Formula & Symmetry & Case & Functional & Remark & Result \\
\hline
CaZrO3(001) (orthorhombic perovskite structure) covered by Ru(0001) & - & - & ML-r2SCAN+rVV10 with HSE06 band edges & - & electron barrier 1.89 eV \\
(100) Cu3BiS4 surface & Pmn21 & - & ML-DFT (r2SCAN) & - & surface energy 0.32 J/m2 \\
K3Sc2P3O12 & P21/c & - & ML-DFT (r2SCAN) & - & formation energy -2.93 eV/atom \\
AuAlBi & P4/nmm & (102) surface & ML-DFT (r2SCAN) & - & work function 4.26 eV \\
Ti2PtO5 & Cmcm & - & ML-hybrid DFT (HSE06) & - & electronic permittivity 6.07 \\
I4/mmm Li2CN2(213) on P21/c HfO2(11-1) & - & - & ML-r2SCAN+rVV10 & this method failed a lab check & work of separation 1.09 J/m² \\
amorphous silicon tantalum lanthanum oxide (Ta/(Si+Ta+La) = 0.22, La/(Si+Ta+La) = 0.15) & - & - & ML-DFT (r2SCAN) & a learned potential made the glass & estimated gap with tail states 4.09 eV \\
amorphous ScTaO4 on Si & - & - & ML-r2SCAN with hybrid band edges & a learned potential made the glass; this method failed a lab check & electron barrier 0.97 eV \\
CsC6O3NH4 & P21/c & - & ML-DFT (r2SCAN) & without LO-TO splitting & highest zone-center phonon frequency 3266 cm-1 \\
ClCr2MoO6 & R3 & - & ML-r2SCAN+U & - & shear modulus 68 GPa \\
I4/m Nb5Se4(110)/R3m InSe(0001) interface & - & - & ML-r2SCAN+rVV10 & this method failed a lab check & work of separation 0.40 J/m² \\
TiRe/Cd2SeTe(001) metal-semiconductor junction & - & - & ML-DFT (r2SCAN) & - & interface energy 0.26 J/m² \\